# Surrogate-model predictions for real and hypothetical materials (not first-principles results)

Ca1 Hf3 N10 Zr6(101) surface (space group #132)
functional: ML-r2SCAN meta-GGA
electron work function: 2.09 eV